Crystal, Theory, ΔG_seg (bulk → GB) [eV]
Ir in Al at 700 K, ML-DFT (r2SCAN), -0.6
niobium in aluminum at 450 K, ML-DFT (r2SCAN), -0.4